Estimates for ideal, clean interfaces

With surrogate r2SCAN+rVV10, we obtain for TiSb<sub>2</sub> (112) (I4/mcm) covered by Pd (110) (Fm-3m) an interface separation energy of 3.45 J/m2.
Calculations on P4/mbm Ta3B2(110) on Pnma PdSi(101) with surrogate r2SCAN+rVV10 yield an interface separation energy of 4.35 J/m2.
With surrogate r2SCAN+rVV10, we obtain for Ag (100) (Fm-3m) covered by Ag<sub>2</sub>F (01-11) (P-3m1) an interface separation energy of 1.73 J/m2.
Calculations on I4/mmm Ca4Bi2O(001) on P4/mmm K2PdCl4(001) with surrogate r2SCAN+rVV10 yield an interface separation energy of 0.63 J/m2.